Output of a DFT surrogate for known or invented materials (not simulated directly).

ML-DFT-r2SCAN predicts that ScPd6Ag [P4/mmm] has a formation energy of -0.4 eV/atom.
ML-DFT-r2SCAN predicts that cubic Mg4CrP12IrRh44 [Fm-3m, cubic] has a formation energy of -0.5 eV/atom.
ML-DFT-r2SCAN predicts that trigonal Nb11Ga3Te6Ru12Pt [P-31m, trigonal] has a formation energy of -0.4 eV/atom.
ML-DFT-r2SCAN gives CsRbMgSnBi2 [P63mc] a formation energy of -0.5 eV/atom.
ML-DFT-r2SCAN predicts that Th3SeS2 [P-3m1] has a formation energy of -1.9 eV/atom.
ML-r2SCAN+rVV10 gives monoclinic SnCu2PS4F [C2, monoclinic] a formation energy of -0.6 eV/atom.
ML-r2SCAN+rVV10 predicts that rhombohedral Ga2ScSb2As [R3, rhombohedral] has a formation energy of -0.5 eV/atom.
ML-DFT-r2SCAN gives monoclinic Nb3In3Zr [P21/m, monoclinic] a formation energy of -0.2 eV/atom.